All values below are estimates from a machine-learned model of what the named method would give, not calculations or measurements. Some random noise has been added.

Within ML-DFT (r2SCAN), the separation energy per unit area (after relaxation, impurity kept on the side that minimizes the energy) for a layer of RuAl(110) on a substrate of Al2O3(100) (β-gallia structure) with 6.1 hydrogen atoms per square nanometre sandwiched between them (remark: not checked against measurements) comes to about 0.0 J m-2.
Note that the ML-hybrid DFT (HSE06) sequential binding energy (energy with which the preformed neutral cluster holds one further neutral interstitial) for the defect in diamond cubic Si (Fd-3m) made by adding an extra oxygen atom between lattice sites to the vacancy-centred SV cluster is 2.5 eV.
Method: ML-r2SCAN+rVV10; property: work of separation after relaxation; structure: the Al3Sc(111)/TiSi2(111) (C54 structure) interface after the addition of 1.3e15 fluorine atoms per square centimetre (remark: this method has passed no lab check, and failed one on pairs that react); value: 0.6 J m-2.
The predicted capture energy (drop in energy on adding one neutral interstitial to the neutral cluster) for the defect in diamond cubic Si (Fd-3m) made by adding the nitrogen interstitial to the vacancy-dopant cluster Bi3V, using ML-hybrid DFT (HSE06), is 1.8 eV.
We consider a pair made of a Cu atom occupying a Hf lattice site and a P atom occupying an O lattice site in hafnium(IV) silicate (I4₁/amd, tetragonal), for which the ML-hybrid DFT (HSE06) binding energy of the complex (> 0 is attractive) for neutral defects is about 5.1 eV.
In this work, the dopant segregation energy (positive if the dopant prefers the semiconductor interior to every interface site) for substitutional indium on the Si site at the HfH2 (relaxed from COD 2310961)/Si(111) interface (remark: an idealized interface) at the ML-DFT (r2SCAN) level is -1.3 eV.
Checked the ML-DFT (r2SCAN) interfacial work of separation for Ag(111) on MoO2(010) (tugarinovite structure) with chlorine impurities at 7.4e14 cm⁻² where the two meet (remark: not checked against measurements) and got about 0.0 J m-2.
With exchange and correlation described by ML-r2SCAN+rVV10, the relaxed interfacial work of separation for Re(0001) on AlN(11-20) (wurtzite structure) with 3.7 atoms/nm² of sulfur where the two meet (remark: this method failed its lab check) is 0.8 J m-2.
In ML-hybrid DFT (HSE06), the trap binding energy (last interstitial only, all species neutral, positive if trapped) associated with the defect in Si-I made by adding an extra nickel atom between lattice sites to the vacancy-dopant cluster SnV is 2.74 eV.
As for an interstitial silver atom trapped by a vacant site bordered by one Sn in substitutional positions in diamond cubic silicon, the incremental binding energy (separate cluster and interstitial minus the combined complex, all neutral) with ML-hybrid DFT (HSE06) comes out at 3.5 eV.
The relaxed separation work (lower of the values for leaving the impurity on the film or on the substrate) that ML-DFT (r2SCAN) assigns to BaO-terminated BaZrO3(001) (cubic perovskite structure) coated with Sr(001), with an amount of carbon equivalent to 1.81 ML at the boundary (remark: not checked against measurements) is about 0.6 J m-2.
For a system consisting of As on N's site next to interstitial F in wurtzite GaN (P63mc), the ML-hybrid DFT (HSE06) binding energy E_b (neutral defects, energy cost of separating the pair) is 0.8 eV.
